Machine-learning estimates, not calculations

| Crystal | Case | Theory | Remark | Result |
|---|---|---|---|---|
| β-Si3N4 | single Ga atom replacing Si and the P-on-N substitution on neighbouring sites | ML-predicted HSE06 | shallow levels aren't counted | transition level above valence band (+2/+1) 0.6 eV |
| rutile SnO2 | Al_Sn-P_Sn complex | estimated HSE06 | shallow levels aren't counted | +2/+1 level, VBM-referenced 0.17 eV |